Machine-learning estimates, not calculations

ML-estimated HSE06 predicts that the nearest-neighbour configuration of the V_N defect and a single Sc atom replacing B in bulk hexagonal BN has a binding energy (positive if they attract) (Sc_B(0) + v_N(0) → Sc_B–v_N(0)) of 3.5 eV.